* P-62m Pd2Si(0001) on a C2/m CuNbO3(110) substrate: ML-r2SCAN+rVV10 with HSE06 band edges (remark: this method failed a lab check) electron barrier 0.45 eV
* Pm-3m SrHg(100) on a Pnma YCuS2(100) substrate: ML-r2SCAN+rVV10 with HSE06 band edges (remark: this method failed a lab check) electron barrier 0.42 eV
* P21/m MoTe2(001) on a Fm-3m Rb2SnCl6(111) substrate: ML-r2SCAN+rVV10 with HSE06 band edges (remark: this method failed a lab check) electron barrier 0.78 eV
* I4/mmm WSi2(110) on P21/c LaTaO4(100): ML-r2SCAN+rVV10 with HSE06 band edges (remark: this method failed a lab check) electron barrier 0.78 eV
* P63/mmc Ti2AlC(0001) on a P63mc AlN(10-10) substrate: ML-r2SCAN+rVV10 with HSE06 band edges (remark: this method failed a lab check) electron barrier 2.38 eV
* R3m NiS(11-20) on a P-4m2 Si3Ge(112) [diamond structure (110)] substrate: ML-r2SCAN+rVV10 with HSE06 band edges (remark: this method failed a lab check) electron barrier 0.42 eV
* Cmcm FeAl6(001) on a Pmn21 Cu2MgSiS4(010) substrate: ML-r2SCAN+rVV10 with HSE06 band edges (remark: this method failed a lab check) electron barrier 1.56 eV
* C2/m CuAl(001) on a Pnma BeAl2O4(010) substrate: ML-r2SCAN+rVV10 with HSE06 band edges (remark: this method failed a lab check) electron barrier 3.29 eV
* P4/nmm TaMoN(001) on Fm-3m Ba2MgWO6(111): ML-r2SCAN+rVV10 with HSE06 band edges (remark: this method failed a lab check) electron barrier 0.27 eV
* I4/mmm In(101) on a R-3m KNdTe2(10-11) substrate: ML-r2SCAN+rVV10 with HSE06 band edges (remark: this method failed a lab check; 4f levels left out) electron barrier 0.48 eV
* P42/mnm CrO2(110) on a Pnma LaGaO3(110) substrate: ML-r2SCAN+rVV10 with HSE06 band edges (remark: this method failed a lab check) electron barrier 3.66 eV
* P63/mmc Ti(0001) on a Pm-3m KTaO3(110) substrate: ML-r2SCAN+rVV10 with HSE06 band edges (remark: this method failed a lab check) electron barrier -0.25 eV
* Pnma ZrGe(010) on a R-3m LaCuO2(01-12) substrate: ML-r2SCAN+rVV10 with HSE06 band edges (remark: this method failed a lab check) electron barrier 1.17 eV
* Pm-3m PrB6(111) on Cmce FeSi2(110), fit 2: ML-r2SCAN+rVV10 with HSE06 band edges (remark: this method failed a lab check; 4f levels left out) electron barrier 1.07 eV
* Pnma PtSi(011) on a Fd-3m MgAl2O4(110) substrate, coincidence cell 2: ML-r2SCAN+rVV10 with HSE06 band edges (remark: this method failed a lab check) electron barrier 3.18 eV
* Fd-3m Ti2C(111) on a Fm-3m SrO(100) substrate: ML-r2SCAN+rVV10 with HSE06 band edges (remark: this method failed a lab check) electron barrier 0.42 eV
* Cmcm ScGe2(010) on P63/mmc InSe(0001): ML-r2SCAN+rVV10 with HSE06 band edges (remark: this method failed a lab check) electron barrier -0.02 eV
* P63/mmc NiAs(10-10) on a Fm-3m Li3Sb(110) substrate, coincidence cell 3: ML-r2SCAN+rVV10 with HSE06 band edges (remark: this method failed a lab check) electron barrier 0.69 eV
* Im-3m W(110) on a R-3m NaYS2(10-14) substrate, coincidence cell 4: ML-r2SCAN+rVV10 with HSE06 band edges (remark: this method failed a lab check) electron barrier 0.45 eV
* Cmcm ScGe2(010) on Fm-3m PrN(100): ML-r2SCAN+rVV10 with HSE06 band edges (remark: this method failed a lab check; 4f levels left out) electron barrier -0.37 eV
* Pm-3m MgPd(110) on Pbca ZnAs(010): ML-r2SCAN+rVV10 with HSE06 band edges (remark: this method failed a lab check) electron barrier 0.75 eV
* Fm-3m Au(111) on P21/c NdS2(100): ML-r2SCAN+rVV10 with HSE06 band edges (remark: this method failed a lab check; 4f levels left out) electron barrier -0.18 eV
* Pm-3m TmTl(110) on Pnma GeS(001): ML-r2SCAN+rVV10 with HSE06 band edges (remark: this method failed a lab check; 4f levels left out) electron barrier 0.93 eV
* P6/mmm SrAg5(10-10) on a P-3m1 SrZn2P2(0001) substrate: ML-r2SCAN+rVV10 with HSE06 band edges (remark: this method failed a lab check) electron barrier 0.76 eV